Predictions of a model fitted to DFT.

crystal  symmetry  method  birefringence at long wavelengths
Sc4BiSb4H3O15  P-1, No. 2  ML-r²SCAN+rVV10 shifted to the HSE06 gap  0.074